# Properties predicted by machine learning for possibly hypothetical materials (not first-principles results)

ML-r²SCAN gives a (001) slab of ZrPdAs in Pmmn a r²SCAN ΔE_ads(H) of -0.37 eV.

ML-r²SCAN predicts that dilute-limit Sb incorporation in zinc metal (Zn) in I4/mmm has a heat of solution ΔH_sol from the pure element of 0.97 eV.

ML-r²SCAN predicts that La2Pd3AlSn4 in P-3 has a formation enthalpy of -0.80 eV atom⁻¹.

ML-r²SCAN with hybrid band edges gives a film of Ti0.7Be0.3O1.7 on GaN (remark: a learned potential made the glass; this method failed a lab check) a conduction band offset (CBO, barrier for electrons) of 0.74 eV.

ML-r²SCAN+U+rVV10 gives rubidium cobalt trichloride (RbCoCl3) in P63/mmc a mh* of 3.6 m₀.

ML-r²SCAN with HSE06 band edges predicts that the V_O defect in MgNiO2 in I41/amd (remark: further charges may be stable) has a (+/0) charge transition level above the VBM of 2.28 eV.

ML-r²SCAN and HSE06 predicts that Sc3SiB2MoO11 in Pnn2 has an electronic dielectric constant of 3.79.

ML-HSE06 + spin-orbit coupling gives an AlSb/InGaAs (In fraction 0.6875) heterostructure, pseudomorphic on In0.3125Ga0.6875Sb(110) (remark: this method failed a lab check) a valence band step from In0.6875Ga0.3125As to AlSb of 0.00 eV.

ML-r²SCAN gives a (010) slab of La2ScCrSe6 in P21/c (from the bulk band edges) a VBM depth below vacuum of 5.55 eV.

ML-r²SCAN with HSE06's shift predicts that amorphous Si60Ge30Al10 oxide (remark: a learned potential made the glass; this method failed a lab check) has an estimated Tauc-plot optical bandgap of 5.68 eV.

an ML model of a dielectric-dependent hybrid + spin-orbit coupling gives a Ba0.5Pb0.5SnO3/Ba0.5Sr0.5Sn0.75Ge0.25O3 heterostructure, pseudomorphic on PbSn0.5Ti0.5O3(001) (remark: this method failed a lab check) a conduction band step from Ba0.5Pb0.5SnO3 to Ba0.5Sr0.5Sn0.75Ge0.25O3 of -0.46 eV.

ML-r²SCAN predicts that BaMn2SbP in I4mm has an ε∞ (r2SCAN) of 12.2.

ML-r²SCAN+rVV10 with HSE06 band edges gives P-6m2 WC(10-10) on C2/m SrBi2O4(100) (remark: this method failed a lab check) a ΦBn of 2.44 eV.

ML-r²SCAN gives the neutral V_Cu defect in MgCu2O4 in I41/a (Cu-rich conditions) an E_f of 4.62 eV.

ML-r²SCAN predicts that Al4Cr5Cu5W4 in Cmc21 has an estimated bandgap energy of 0.00 eV.

ML-r²SCAN+rVV10 with HSE06 band edges predicts that monoclinic LaNbO4 (110) covered by orthorhombic InGaN2 (110) [wurtzite (10-10)], lattice match 2 has a valence band step from LaNbO4 to InGaN2 of 1.59 eV.

ML-r²SCAN+rVV10 gives a film of tetragonal BaWO4 (101) on zircon-type NbBO4 (110) (remark: this method failed a lab check) a work of interfacial separation of 0.44 J/m2.

ML-r²SCAN+rVV10 predicts that a-Ga50Ge9Se41 (at.%) (remark: a learned potential made the glass) has an energy of formation from the elements of -0.40 eV atom⁻¹.

ML-HSE06 + spin-orbit coupling gives a MgSSe (Se fraction 0.1875)/In0.6875Ga0.3125P0.5625Sb0.4375 heterostructure, pseudomorphic on InP(110) (remark: this method failed a lab check) a valence band step from In0.6875Ga0.3125P0.5625Sb0.4375 to MgS0.8125Se0.1875 of -2.30 eV.

ML-r²SCAN gives Sr2Zr2NbGe6 in Pm a ħω_p of 2.51 eV.

ML-r²SCAN gives Ti2Ga on diamond (111) an interface energy of 2.51 J/m2.

ML-r²SCAN predicts that the neutral V_O defect in Y2S6O21 in P-1 (O-rich conditions) has an E_f of 2.11 eV.

ML-HSE06 predicts that the (11-1) surface of Mg2Sn2AsP3 in C2 (from the bulk band edges) has a VBM depth below vacuum of 5.62 eV.

ML-r²SCAN+rVV10 with HSE06 band edges gives W (110)/Sr-terminated orthorhombic perovskite-structured SrHfO3 (101) a ΦBn of 1.63 eV.

ML-r²SCAN+rVV10 predicts that a film of cubic SrTiO3 (110) on cuprite Cu2O (110) (remark: this method failed a lab check) has a work of interfacial separation of 1.25 J/m2.

ML-r²SCAN predicts that GaNbO3 in R-3 has a bulk modulus K of 34.2 GPa.

ML-PBEsol predicts that SrScNi3As4 in P6/mmm has a bulk modulus K of 92 GPa.

ML-r²SCAN gives Bi3Pt/SiO2 (remark: a learned potential made the glass; this method failed a lab check) an effective work function of the metal on the dielectric of 3.97 eV.

ML-r²SCAN predicts that Li7SbO6 in R3 has an isotopically pure average lattice thermal conductivity at 300 K (r2SCAN, BTE) of 5.0 W/(m K).

ML-DD-RSH-CAM predicts that the Rh_Sn defect in stannous selenide (SnSe) in Pnma (remark: further charges may be stable) has an acceptor ionization energy (0/-) of 0.58 eV.

ML-r²SCAN predicts that La2HfRuO6 in P21/c (remark: without LO-TO splitting) has a highest Γ-point phonon frequency of 684 cm^-1.

ML-r²SCAN predicts that terbium oxide selenide (Tb2O2Se) in P-3m1 has an electronic dielectric constant of 5.17.